Estimates, from a fitted model

Each compound, then its ML-estimated C44 [gigapascals]
B2GeNb5: 160
DyFe3NiB: 69
B12Ir: 210
Cd0.1In0.9: 7.3
CrGaO3: 100
K4TeCl8: 6.9
AlCo2: 80
Zr0.49Ti0.51: 36
La0.82Eu0.18AlO3: 130
V0.83Mg0.17: 53
IrMnO4 (I41md): 110
O7Tb2V2: 80
Ca6NbGe3Pd9: 26
EuCr4Al8: 69
O19Sc3Tl4V5: 27
LuSi (lutetium monosilicide): 59
Cr0.9Ni5.1 (Fm-3m): 140
Ga3PSb2: 49
SbSe3Tl3: 9
Fe0.893Mn0.057O: 51
AsErO4 (P3121): 61
ReTe2 (rhenium ditelluride): 22
Fe2.45Ti0.55O4: 54
Ag4F19Sb3: 11